Surrogate-model predictions

formula; space group; system; method; remark; result
tetragonal SrTiO3; I4/mcm; N occupying one O site next to substitutional Al on the Ti site; ML-estimated HSE06; shallow levels aren't counted; +4/+3 level relative to the VBM 1.17 eV
monoclinic Ga2O3; -; Ag atom occupying a Ga site paired with a H atom at an interstitial site; ML-estimated HSE06; shallow levels aren't counted; ε(0/-1) above the valence band maximum 1.56 eV
zinc-blende ZnSe; -; complex of an In_Zn substitution and Sb in place of one Zn atom; ML-estimated HSE06; shallow levels aren't counted; transition level above valence band (+2/+1) 1.58 eV
corundum (Al2O3); -; one C atom in place of a host O atom directly beside a single Li atom replacing Al; ML-predicted HSE06; shallow levels aren't counted; thermodynamic -3/-4 level above the valence band 5.56 eV